MoGaSi (P4/nmm, tetragonal), (100) surface plane by ML-r2SCAN meta-GGA → work function Φ 4.39 eV
VPO5 (P21/m, monoclinic), (102) surface plane, from the bulk band edges by ML-r2SCAN meta-GGA → ionisation energy 8.96 eV